The numbers that follow are not calculations or measurements: all are machine-learned estimates of what the specified method would give. Some random noise has been added.

Question: For an In–Co defect pair (In_Sc–Co_i) in cubic scandium oxide, what is the complex binding energy for neutral defects (positive if bound) in ML-hybrid DFT (HSE06)? Answer: about 0.9 eV.
Within ML-hybrid DFT (HSE06), the binding energy of the complex (neutral pair from neutral constituents, > 0 is attractive) for As on O's site next to C on O's site in HfO2 (Pca21) comes to 2.0 eV.
In the ML-hybrid DFT (HSE06) description of the Ca-H pair (Ca_Ge–H_i) in zinc-blende Si0.5Ge0.5 (ordered arrangement of the alloy atoms), the binding energy (positive if they attract) (between neutral defects) is about 2.1 eV.
For the chlorine–hydrogen complex ($\mathrm{Cl_{i}}$–$\mathrm{H_{P}}$) in 3C-GaP, the complex binding energy for neutral defects (> 0 is attractive) at the ML-hybrid DFT (HSE06) level of theory is about 3.8 eV.
Within the ML-DFT (r2SCAN) approximation, the interface segregation energy (referenced to the dopant inside the semiconductor, negative if the best interface site attracts it) for zinc on a host lattice site at the junction of a-Ho₂Si₂O₇ and Si(001) (remark: an idealized interface; a learned potential made the glass) takes the value -0.35 eV.
Here the interfacial segregation energy for cobalt at an interstitial site sitting between the Lu (hcp) film and the SiGe(110) surface (remark: an idealized interface) is given by ML-DFT (r2SCAN) as -2.0 eV.
With ML-hybrid DFT (HSE06), the E_bind (neutral defects, energy released on pairing) for Be on Si's site next to interstitial H in zinc-blende SiGe (F-43m, an ordered alloy) is 1.90 eV.
The value we adopt for the ML-hybrid DFT (HSE06) incremental interstitial binding energy of the dopant-decorated vacancy N2V in silicon-I with the Nb_i defect attached (remark: all defects neutral) is about 2.2 eV.
Applied to the Cu_i defect at the interface that Si(111) forms with Ni₅Ga₃ (remark: an idealized interface), ML-DFT (r2SCAN) gives the minimum segregation energy (interface minus semiconductor interior, at the most favourable site) as about -1.7 eV.
ML-hybrid DFT (HSE06) predicts the neutral-pair binding energy (positive when the pair is more stable than its separate neutral parts) for a single tungsten atom replacing Te and the ruthenium adatom in adjacent positions in the MoTe₂ monolayer lattice to be about 1.4 eV.
